# A fitted model's guesses for known or invented materials (not simulated directly)

We ran ML-DFT (r2SCAN) on C2 Nd16 O23 (P1) and found that its valence-band hole effective mass is 14 m₀.

When the (010) face of Cu1 K1 S4 Y2 (Cmcm) (from the bulk band edges) is calculated with ML-hybrid DFT (HSE06), the ionization potential (IP) is 3.3 eV.

When C-site Al (AlC) in B4 C1 (R-3m) is calculated with ML-hybrid DFT (HSE06) (remark: further charges may be stable), the (+/0) CTL above the VBM is 1.0 eV.

We ran an ML model of a dielectric-dependent hybrid+SOC on the Sr₀.₅Ca₀.₅ZrO₃/Ba₀.₅Pb₀.₅SnO₃ heterojunction, pseudomorphic on LaScO₃(001) (remark: this method failed a lab check) and found that its conduction band offset (second layer relative to the first layer) is -2.4 eV.

We ran ML-HSE06+SOC on the ZnCdS (43.75% Zn)/In₀.₄₃₇₅Al₀.₄₃₇₅Ga₀.₁₂₅As₀.₃₁₂₅P₀.₆₈₇₅ heterojunction, pseudomorphic on GaAs(001) (remark: this method failed a lab check) and found that its conduction band offset (second layer relative to the first layer) is 0.6 eV.

We ran ML-DFT (r2SCAN) on a film of crystalline Ir₃Pb on Al₂O₃ (remark: a learned potential made the glass; this method failed a lab check) and found that its effective work function is 4.8 eV.

When the PbSnO₃/LaScO₃ heterojunction, pseudomorphic on LaGaO₃(001) is calculated with an ML model of a dielectric-dependent hybrid+SOC (remark: this method failed a lab check), the valence band offset (first layer relative to the second layer) is 0.5 eV.

We ran ML-DD-RSH-CAM with spin-orbit coupling on ZnBe4S5 (I-4) and found that its predicted E_gap is 4.7 eV.

We ran ML-DFT (r2SCAN) on the Y_Sn–Sn_Y double antisite in Pt1 Sn1 Y1 (F-43m) (charge: 0) and found that its energy cost of swapping two nearby atoms is 2.2 eV.

We ran ML-DFT (r2SCAN) on Hf6Ti2N9 (Immm) and found that its mean linear CTE at room temperature is 7 ppm/K.

When Au2 Ir1 Zn4 (P6₃/mmc) is calculated with ML-DFT (r2SCAN), the formation energy is -0.2 eV/atom.

When single-layer ZrS₂ contacted by Ti₃C₂Cl₂ is calculated with ML-r²SCAN+rVV10 with HSE06 band edges (remark: this method failed a lab check), the n-type barrier height is 0.3 eV.

We ran ML-DFT (r2SCAN) on a film of PdTi on HfO₂, with 7 O/nm² at the interface (remark: a learned potential made the glass; this method failed a lab check) and found that its effective work function is 4.1 eV.

We ran ML-r²SCAN+U on ordered Cs₀.₅K₁.₅SrF₆ (P2₁) and found that its formation energy is -2.8 eV/atom.

We ran ML-r²SCAN+rVV10 on sillenite Bi₁₂SiO₂₀(100) on top of tetragonal CuGaSe₂(101) (remark: this method failed a lab check) and found that its interface separation energy is 0.7 J m⁻².

We ran ML-DFT (r2SCAN) on InP₃ on InAs(100) and found that its interface energy is 0.8 J m⁻².